Estimated by a model fitted to DFT

zinc blende Si$_{0.5}$Ge$_{0.5}$ (space group F-43m, No. 216), S at the Si position paired with an interstitial Fe atom, an ordered alloy
functional: estimated HSE06
pair binding energy (positive if bound) for Fermi level at the valence band maximum: -0.26 eV

GeO2 (space group P42/mnm), S migration by the vacancy mechanism, rutile, on O's site, paired with a vacancy of O, charge +2
functional: surrogate r²SCAN
migration barrier: 2.46 eV

β-Ga$_2$O$_3$ (space group C2/m, No. 12), S at the O position paired with Se at the O position
functional: surrogate HSE06
pair binding energy (positive if bound) for $\mathrm{S_{O}}^{0}$ + $\mathrm{Se_{O}}^{0}$ -> ($\mathrm{S_{O}}$–$\mathrm{Se_{O}}$)$^{0}$: 0.06 eV

α-quartz SiO$_2$, Mg at the Si position paired with Te at the O position
functional: ML-predicted HSE06
remark: shallow levels aren't counted
acceptor ionization energy (0/-1): 4.27 eV

h-BN, B on the N site paired with Cd at the B position
functional: estimated HSE06
pair binding energy (positive if bound) for $\mathrm{B_{N}}^{0}$ + $\mathrm{Cd_{B}}^{0}$ -> ($\mathrm{B_{N}}$–$\mathrm{Cd_{B}}$)$^{0}$: 2.74 eV

α-Al$_2$O$_3$, Ga at the Al position paired with an interstitial K atom
functional: ML-predicted HSE06
pair binding energy (positive if bound) for $\mathrm{Ga_{Al}}^{0}$ + $\mathrm{K_{i}}^{+1}$ -> ($\mathrm{Ga_{Al}}$–$\mathrm{K_{i}}$)$^{+1}$: 0.1 eV

ZnO, Sn at the Zn position paired with an interstitial Ni atom
functional: estimated HSE06
remark: shallow levels aren't counted
E(+2/+1) - E$_{VBM}$: 2.18 eV

anatase TiO$_2$, C at the O position paired with W at the Ti position
functional: ML-predicted HSE06
remark: shallow levels aren't counted
E$_{CBM}$ - E(+6/+4): 0.87 eV

cubic Y$_2$O$_3$ (space group Ia-3, No. 206), Ca at the Y position paired with Sr at the Y position
functional: ML-estimated HSE06
remark: shallow levels aren't counted
E(-1/-2) - E$_{VBM}$: 1.05 eV

baddeleyite (ZrO$_2$), Cd at the Zr position paired with Sr at the Zr position
functional: ML-estimated HSE06
pair binding energy (positive if bound) for $\mathrm{Cd_{Zr}}^{-2}$ + $\mathrm{Sr_{Zr}}^{0}$ -> ($\mathrm{Cd_{Zr}}$–$\mathrm{Sr_{Zr}}$)$^{-2}$: 1.14 eV

bixbyite In$_2$O$_3$ (space group Ia-3, No. 206), Ga at the In position paired with a vacant O site
functional: ML-estimated HSE06
pair binding energy (positive if bound) for neutral pair from neutral constituents: 0.41 eV

cubic BAs, Se at the As position paired with a vacant As site
functional: surrogate HSE06
pair binding energy (positive if bound) for $\mathrm{Se_{As}}^{+1}$ + $\mathrm{Va_{As}}^{+1}$ -> ($\mathrm{Se_{As}}$–$\mathrm{Va_{As}}$)$^{+2}$: -0.26 eV

YF3 (space group Pnma), Ni migration by the interstitial mechanism, orthorhombic, charge +3
functional: ML-r²SCAN
migration barrier: 1.96 eV

4H-SiC (space group P6$_3$mc, No. 186), diffusion of interstitial Ru, triply positive
functional: estimated r²SCAN
migration barrier: 2.91 eV

WSe2 (space group P63/mmc), Si migration by the interstitial mechanism, bulk 2H, charge 0
functional: ML-r²SCAN
migration barrier: 0.96 eV

InGaZnO4 (space group P2/m), Be on In's site next to Ca on In's site, an ordered alloy
functional: ML-predicted HSE06
pair binding energy (positive if bound) for $\mathrm{Be_{In}}^{-1}$ + $\mathrm{Ca_{In}}^{-1}$ -> ($\mathrm{Be_{In}}$–$\mathrm{Ca_{In}}$)$^{-2}$: -0.2 eV